Surrogate-model predictions

We ran ML-estimated HSE06 on a vacancy on the zinc site beside tellurium substituting for selenium in zinc-blende ZnSe [F-43m] (remark: shallow levels aren't counted) and found that its transition level below conduction band (+1/0) is 2.13 eV.
When Ca substituting for Zr paired with a single Zr atom replacing Si at nearest-neighbour distance in zircon-type ZrSiO4 is calculated with estimated HSE06, the fixed-charge binding energy for Ca_Zr(+1) + Zr_Si(0) → Ca_Zr–Zr_Si(+1) is 0.57 eV.
When Fe on Ga's site next to Mo on Ga's site in wurtzite GaN [P63mc] is calculated with ML-estimated HSE06 (remark: shallow levels aren't counted), the transition level above valence band (+2/+1) is 1.57 eV.
When the 1NN complex of substitutional Sn on the W site with the Sr-on-W substitution in 2H-WSe2 is calculated with surrogate HSE06, the binding energy (positive if they attract) (Sn_W(-1) + Sr_W(0) → Sn_W–Sr_W(-1)) is 0.84 eV.
When the Ta_Ga-K_i complex in zinc-blende GaAs is calculated with estimated HSE06 (remark: shallow levels aren't counted), the transition level above valence band (+3/+2) is 0.3 eV.
We ran ML-estimated HSE06 on the +4 state of C in interstitial configuration in Al2O3 (θ-phase) and found that its migration barrier is 1.71 eV.
When the first-neighbour pair formed by a single Li interstitial and P substituting for Si in diamond cubic Si [Fd-3m] is calculated with ML-HSE06, the binding energy when E_F lies at mid-gap is -0.55 eV.
We ran ML-estimated HSE06 on the Ag_Zn-Mo_Zn pair in wurtzite ZnO and found that its pair binding energy at total charge +2 is 1.04 eV.
We ran ML-HSE06 on Pt at a Ge site next to interstitial O in diamond-cubic Ge and found that its binding energy in the neutral charge state is 0.54 eV.
When I(O) diffusing via V(O) in charge state +1 in Y2O3 [Ia-3] (bixbyite) is calculated with ML-estimated HSE06, the migration enthalpy is 3.13 eV.
When F on the P site paired with a P vacancy [-1] in GaP (zinc-blende) is calculated with ML-estimated r2SCAN, the migration barrier is 2.69 eV.
We ran ML-HSE06 on a complex of a Si_Ga substitution and a potassium interstitial in zinc-blende GaSb [F-43m] and found that its association energy for Si_Ga(+1) + K_i(+1) → Si_Ga–K_i(+2) is -0.23 eV.
We ran estimated HSE06 on a Be_Sn substitution beside Ba in place of one Sn atom in rutile SnO2 and found that its energy gain upon Ba_Sn(0) + Be_Sn(+1) → Ba_Sn–Be_Sn(+1) is 2.42 eV.
When substitutional Re on the Al site and Sn on the Al sublattice on neighbouring sites in wurtzite AlN is calculated with ML-estimated HSE06 (remark: shallow levels aren't counted), the position of the +1/0 level above the VBM is 3.92 eV.
When the nearest-neighbour configuration of the Mg_Zn substitutional defect and Sc substituting for Ga in InGaZnO4 [P2/m] (an ordered alloy) is calculated with estimated HSE06, the binding energy (positive if they attract) (Fermi level at the conduction band's bottom) is 0.02 eV.
When the Si interstitial with charge -2 in HfZrO4 (ordered ferroelectric) is calculated with surrogate r2SCAN, the migration energy is 1.01 eV.